Task: estimate the ML-r2SCAN+U+rVV10 result for Cl5CsMnRb2 (I4/mcm, No. 140).
Answer: formation enthalpy -2.09 eV per atom

Task: estimate the ML-r2SCAN result for CaYSi2 (Pmma).
Answer: formation enthalpy -0.72 eV per atom